NaO8Se2Tl3 [P-3m1]
functional: ML-DFT-r2SCAN
electronic permittivity by r2SCAN: 3.6

FeMoO8Sr4 [C2/m]
functional: ML-r2SCAN+U
hole mass: 4 m_e

a-Te-As-S (38 at.% As and 23 at.% S, balance Te)
functional: ML-r2SCAN+D3
remark: a learned potential made the glass
predicted gap without tail states: 1.2 eV

CdFeO2 [P-42_1m]
functional: ML-r2SCAN, with HSE06's ε∞
static permittivity: 13